{"compound": "lanthanum scandium aluminum carbide La2ScAlC", "space_group": "P4/mmm, tetragonal", "method": "ML-PBEsol", "estimated band gap [eV]": 0.00}
{"compound": "monolayer HfS2 in contact with Sb(0001)", "method": "ML-r2SCAN+rVV10 with HSE06 band edges", "remark": "this method failed a lab check", "electron barrier [eV]": 0.24}
{"compound": "Sc6In5Al", "space_group": "Cmmm", "method": "ML-r2SCAN", "estimated band gap [eV]": 0.00}
{"compound": "intermetallic Y3Pd2Ga7", "space_group": "Cmmm, orthorhombic", "system": "(010) facet", "method": "ML-r2SCAN", "work function [eV]": 4.05}